Estimates for ideal, clean interfaces

Ba₂ZnSb₂(010) [Ibam]/manganese sulfide (100) [Fm3̄m] by estimated r²SCAN+rVV10 → work of separation 0.69 J/m²
Mo₃Ga(100) [Pm3̄n]/scandium tantalate (111̄) [P2/c] by estimated r²SCAN+rVV10 (remark: this method failed a lab check: work of separation) → work of separation 1.55 J/m²
Pa-3 CuS2(110) on F-43m CdTe(110) by estimated r²SCAN+rVV10 (remark: this method failed a lab check: work of separation) → work of separation 0.34 J/m²
bismuth vanadate (111̄) [C2/c]/niobium pentoxide (001) [C2/c] by estimated r²SCAN+rVV10 → work of separation 0.92 J/m²